Formula & Symmetry & System & Theory & Remark & Result \\
\hline
A15 W & - & dilute limit of Ca doping & ML-r²SCAN & - & heat of solution ΔH_sol from the pure element 4.30 eV \\
Hf5ZrRu4 & P4/mmm & (110) surface & ML-r²SCAN & - & DFT-r2SCAN adsorption energy of atomic hydrogen -1.22 eV \\
Rb2MnGeS4(001) surface & I-42m & from the bulk band edges & ML-HSE06 & - & ionisation energy 4.39 eV \\
a-SiYOxNy (Si:Y = 57:43, O:N = 94:6) & - & - & ML-r²SCAN & a learned potential made the glass & energy of formation -3.18 eV atom⁻¹ \\
MgPdCuSc & F-43m & - & ML-r²SCAN & - & G 38.9 GPa \\
Cu4GaGe & Imma & - & ML-r²SCAN & - & intraband plasma frequency 6.53 eV \\
Pt & Fm-3m & dilute Se solute & ML-r²SCAN & - & heat of solution ΔH_sol from the pure element 1.38 eV \\
VAl15Bi8As8 & C2 & - & ML-r²SCAN+rVV10 & - & E_f -0.21 eV atom⁻¹ \\
YUO4 & P4/mmm & - & ML-r²SCAN & - & estimated VBM–CBM gap 0.43 eV \\
CaCu2S2 & Pnma & - & ML-r²SCAN & - & E_f -1.08 eV atom⁻¹ \\
a-Al2O3 covered by TaV & - & - & ML-r²SCAN & a learned potential made the glass & unrelaxed interfacial separation energy per unit area 3.13 J/m^2 \\
BaRhF6 & R-3 & - & ML-r²SCAN & - & hole mass 15.4 m_e \\
C23H32N4 & P1 & - & ML-r²SCAN+rVV10 & - & estimated VBM–CBM gap 3.11 eV \\
Ti3Ga/Si (111) & - & - & ML-r²SCAN & - & interface energy per unit area -0.03 J/m^2 \\
BaSrSm4Zn2O10 & P21/c & temperature: 300 & ML-r²SCAN & - & mean κ_lat at 300 K with no phonon–isotope scattering (r2SCAN phonon BTE) 1.94 W/m·K \\
LaNpF6(101) surface & Imm2 & from the bulk band edges & ML-HSE06 & - & ionisation energy 5.67 eV \\